These calculated values have been blurred a little, so none is exact

Compound & Space group & Case & Functional & Remark & Result \\
\hline
cubic diamond (C) & - & 1NN complex of the O-on-C substitution with one O atom in place of a host C atom & approximate HSE06 & - & charge-conserving binding energy for O_C(+1) + O_C(+1) → O_C–O_C(+2) 4.94 eV \\
Cu2O & Pn-3m & nearest-neighbor pair of substitutional zinc on the copper sublattice and a zinc atom occupying a copper site & approximate HSE06 & the host may rearrange around Zn_Cu–Zn_Cu(-1) & equilibrium binding energy at the conduction band's bottom 1.27 eV \\
4H-SiC & - & complex of fluorine substituting for carbon and a nitrogen interstitial & approximate HSE06 & F_C–N_i(+2) can rearrange into a lower defect; F_C–N_i can rearrange into a lower defect; N_i can rearrange into a lower defect & binding energy at E_F = the valence band's top 0.99 eV \\
wurtzite GaN & - & Li on Ga's site next to a vacancy of N & approximate HSE06 & - & complex binding energy, Li_Ga(-2) + v_N(+1) → Li_Ga–v_N(-1) 2.41 eV \\
α-quartz SiO2 & - & Al on Si's site next to Al on Si's site & approximate HSE06 & - & pair binding energy (Al_Si(-1) + Al_Si(-1) → Al_Si–Al_Si(-2)) -1.38 eV \\
zinc-blende InP & F-43m & Se_P-V_In pair & approximate HSE06 & Se_P–v_In can rearrange into a lower defect; v_In can rearrange into a lower defect & fixed-charge binding energy (q = 0) 0.52 eV \\
alpha-Al2O3 & - & Ga on Al's site next to Hf on Al's site & approximate HSE06 & - & energy lowering upon pairing, Ga_Al(0) + Hf_Al(-1) → Ga_Al–Hf_Al(-1) 2.14 eV \\
monoclinic HfO2 & - & Sc on Hf's site next to Ti on Hf's site & approximate HSE06 & the host may rearrange around Sc_Hf–Ti_Hf(+1) & binding energy (attraction positive) for Sc_Hf(0) + Ti_Hf(+1) → Sc_Hf–Ti_Hf(+1) -0.19 eV \\
InGaZnO4 & P2/m & single W atom replacing In directly beside Mg at a site normally held by Zn, an ordered alloy & approximate HSE06 & - & fixed-charge binding energy for Mg_Zn(0) + W_In(+2) → Mg_Zn–W_In(+2) 0.18 eV \\
wurtzite AlN & - & vacancy left by a missing Al atom with one O atom in place of a host N atom as its nearest neighbour & approximate HSE06 & v_Al can rearrange into a lower defect & binding energy for O_N(+1) + v_Al(-3) → O_N–v_Al(-2) 3.09 eV \\
HfZrO4 & Pc & La occupying one Hf site directly beside Ta at a site normally held by Hf, an ordered alloy & approximate HSE06 & - & equilibrium binding energy at mid-gap -0.04 eV \\
β-Ga2O3 & - & complex of Be replacing a Ga atom and Hf replacing a Ga atom & approximate HSE06 & - & binding energy with pair and constituents neutral 3.06 eV \\
molybdenite (MoS2) & P63/mmc & nearest-neighbour pair of the S vacancy and Re on the Mo sublattice & approximate HSE06 & the donor level of Re_Mo is probably too deep & binding energy of the complex formed via Re_Mo(+1) + v_S(-1) → Re_Mo–v_S(0) 0.95 eV \\
tetragonal rutile SnO2 & - & Al occupying one Sn site adjacent to one Zn atom in place of a host Sn atom & approximate HSE06 & the host may rearrange around Al_Sn–Zn_Sn(-1) & energy released by the reaction Al_Sn(-1) + Zn_Sn(0) → Al_Sn–Zn_Sn(-1) 0.53 eV \\
diamond cubic Si & Fd-3m & N substituting for Si in the first coordination shell of the Si monovacancy & approximate HSE06 & - & binding energy at E_F = the valence band's top 2.09 eV \\
zircon (ZrSiO4) & - & complex of F in place of one O atom and a vacant Zr site & approximate HSE06 & the host may rearrange around F_O–v_Zr(+2); a lower state of F_O–v_Zr(+2) may be missing; the host may rearrange around v_Zr(+1); a lower state of v_Zr(+1) may be missing & energy gain upon F_O(+1) + v_Zr(+1) → F_O–v_Zr(+2) 1.52 eV \\
MgO & Fm-3m & Ti substituting for Mg beside F in place of one O atom & approximate HSE06 & - & binding energy (positive if they attract) (F_O(+1) + Ti_Mg(0) + e⁻ → F_O–Ti_Mg(0)) 0.49 eV \\
3C-GaP & - & first-neighbour pair formed by S substituting for P and Zn substituting for Ga & approximate HSE06 & - & pair binding energy at total charge 0 0.43 eV \\
rhombohedral perovskite LaAlO3 & - & Sr substituting for La beside Hf substituting for Al & approximate HSE06 & - & binding energy for Hf_Al(+1) + Sr_La(0) → Hf_Al–Sr_La(+1) -0.37 eV \\
HfSiO4 & I41/amd & complex of substitutional Si on the Hf sublattice and Si at a Hf site & approximate HSE06 & - & binding energy of the neutral pair 1.34 eV \\
beta-Si3N4 & P63/m & complex of boron at a silicon site and carbon in place of one silicon atom & approximate HSE06 & some electrons of B_Si–C_Si(-4) may be the host's own; B_Si–C_Si(-4) may not be converged; C_Si(-4) can rearrange into a lower defect; some electrons of C_Si(-4) may be the host's own; C_Si(-4) may not be converged & binding energy evaluated at the conduction band's bottom -1.09 eV \\
zinc-blende GaAs & F-43m & H at an interstitial site paired with the H interstitial at nearest-neighbour distance & approximate HSE06 & - & neutral complex dissociation energy 3.15 eV \\
monoclinic ZrO2 & - & Hf-on-Zr substitution adjacent to one Sc atom in place of a host Zr atom & approximate HSE06 & the host may rearrange around Sc_Zr(+1) & binding energy (positive if they attract) (Hf_Zr(0) + Sc_Zr(+1) + h⁺ → Hf_Zr–Sc_Zr(+2)) -0.04 eV \\
Si2N2O & Cmc21 & F_O-V_Si pair & approximate HSE06 & the host may rearrange around v_Si(-2); v_Si can rearrange into a lower defect & fixed-charge binding energy for F_O(+1) + v_Si(-2) → F_O–v_Si(-1) 3.53 eV \\
diamond-cubic Ge & - & C on Ge's site next to interstitial F & approximate HSE06 & - & pair binding energy (C_Ge(0) + F_i(+1) → C_Ge–F_i(+1)) 0.35 eV \\
bixbyite In2O3 & Ia-3 & complex of a H_i interstitial and an extra, interstitial oxygen atom & approximate HSE06 & - & association energy for H_i(+1) + O_i(+1) → H_i–O_i(+2) -0.46 eV \\
hexagonal La2O3 & P-3m1 & Y_La-V_O complex & approximate HSE06 & - & fixed-charge binding energy for Y_La(0) + v_O(-2) → Y_La–v_O(-2) 0.25 eV \\
sphalerite ZnSe & - & Al at a Zn site next to a vacant Zn site & approximate HSE06 & - & complex binding energy, Al_Zn(+1) + v_Zn(-2) → Al_Zn–v_Zn(-1) 1.09 eV \\
tetragonal SrTiO3 & - & Nb occupying one Ti site immediately neighbouring a vacancy on the Ti sublattice & approximate HSE06 & sensitive to the host's soft mode; the perfect host can distort, which the reference lacks; Nb_Ti–v_Ti can rearrange into a lower defect; v_Ti can rearrange into a lower defect & charge-conserving binding energy for Nb_Ti(+1) + v_Ti(-4) → Nb_Ti–v_Ti(-3) -0.06 eV \\
wurtzite ZnO & P63mc & nearest-neighbor pair of a H_i interstitial and a tin atom occupying a zinc site & approximate HSE06 & - & binding energy evaluated at the conduction band's bottom 0.73 eV \\
rutile GeO2 & - & silicon replacing a germanium atom next to a missing germanium atom & approximate HSE06 & Si_Ge–v_Ge can rearrange into a lower defect; v_Ge can rearrange into a lower defect & pair binding energy for a Fermi level at mid-gap 0.18 eV \\
cubic Y2O3 & Ia-3 & Al_Y-Zr_Y pair & approximate HSE06 & - & reaction energy gain for Al_Y(+1) + Zr_Y(+1) → Al_Y–Zr_Y(+2) 0.34 eV \\